At the ML model of a learned potential level, amorphous Y45Si36La19 oxynitride with 30% N shows a ρ of 4.7 g cm⁻³. At the ML model of a learned potential level, melt-quenched amorphous Si–As–S (20 at.% Si, 19 at.% As and 61 at.% S) shows a ρ of 2.1 g cm⁻³. At the ML model of a learned potential level, amorphous Si79La13Sc8 oxide shows a ρ of 2.8 g cm⁻³. At the ML model of a learned potential level, melt-quenched amorphous titanium silicon aluminum oxide (Si/(Ti+Si+Al) = 0.4, Al/(Ti+Si+Al) = 0.09) shows a ρ of 3.1 g cm⁻³. According to an ML model of a learned potential, amorphous As12Ga16Si17Se35Te20 has a ρ of 4.2 g cm⁻³. At the ML model of a learned potential level, melt-quenched amorphous SiScAlLaON (15.3 at.% Si, 12.2 at.% Sc, 8.7 at.% Al, 3.1 at.% La, 48.5 at.% O and 12.1 at.% N) shows a ρ of 3.4 g cm⁻³. According to an ML model of a learned potential, melt-quenched amorphous Si–Te–S (25 at.% Si, 26 at.% Te and 49 at.% S) has a ρ of 2.8 g cm⁻³. According to an ML model of a learned potential, melt-quenched amorphous YSiAlON (18 at.% Y, 13.3 at.% Si, 7.8 at.% Al, 52.4 at.% O and 8.5 at.% N) has a ρ of 4.0 g cm⁻³. At the ML model of a learned potential level, melt-quenched amorphous aluminum magnesium silicon lanthanum oxide (Mg/(Al+Mg+Si+La) = 0.31, Si/(Al+Mg+Si+La) = 0.15, La/(Al+Mg+Si+La) = 0.13) shows a ρ of 3.4 g cm⁻³. At the ML model of a learned potential level, melt-quenched amorphous Ge–As–Se–S (14 at.% Ge, 5 at.% As, 13 at.% Se and 68 at.% S) shows a ρ of 2.6 g cm⁻³. At the ML model of a learned potential level, melt-quenched amorphous silicon yttrium scandium aluminum oxide (Y/(Si+Y+Sc+Al) = 0.31, Sc/(Si+Y+Sc+Al) = 0.16, Al/(Si+Y+Sc+Al) = 0.05) shows a ρ of 3.5 g cm⁻³. At the ML model of a learned potential level, amorphous Sb13Ge4Se83 shows a ρ of 4.5 g cm⁻³. At the ML model of a learned potential level, amorphous As9Te5S86 shows a ρ of 2.4 g cm⁻³. At the ML model of a learned potential level, melt-quenched amorphous Si–As–Sb–Te (11 at.% Si, 14 at.% As, 38 at.% Sb and 37 at.% Te) shows a ρ of 5.5 g cm⁻³. According to an ML model of a learned potential, amorphous Ge27Si18S55 has a ρ of 2.5 g cm⁻³. At the ML model of a learned potential level, amorphous Ge31Si10Sb15S44 shows a ρ of 3.5 g cm⁻³. According to an ML model of a learned potential, melt-quenched amorphous AlTeON (23.6 at.% Al, 17.1 at.% Te, 38.5 at.% O and 20.7 at.% N) has a ρ of 4.1 g cm⁻³. At the ML model of a learned potential level, amorphous Ge66Al28Y6 oxide shows a ρ of 3.4 g cm⁻³. According to an ML model of a learned potential, melt-quenched amorphous tantalum silicon titanium oxide (Si/(Ta+Si+Ti) = 0.23, Ti/(Ta+Si+Ti) = 0.06) has a ρ of 5.4 g cm⁻³. At the ML model of a learned potential level, melt-quenched amorphous silicon aluminum yttrium oxide (Al/(Si+Al+Y) = 0.43, Y/(Si+Al+Y) = 0.06) shows a ρ of 2.6 g cm⁻³. According to an ML model of a learned potential, amorphous Al55Ta21Mg18Si6 oxide has a ρ of 4.3 g cm⁻³. According to an ML model of a learned potential, melt-quenched amorphous Ge–Si–As–Te–Se (14 at.% Ge, 12 at.% Si, 27 at.% As, 7 at.% Te and 40 at.% Se) has a ρ of 4.1 g cm⁻³. According to an ML model of a learned potential, melt-quenched amorphous titanium gallium oxide (Ga/(Ti+Ga) = 0.5) has a ρ of 4.4 g cm⁻³. At the ML model of a learned potential level, melt-quenched amorphous YSiLaON (17.8 at.% Y, 16.3 at.% Si, 3.8 at.% La, 55.8 at.% O and 6.2 at.% N) shows a ρ of 4.3 g cm⁻³.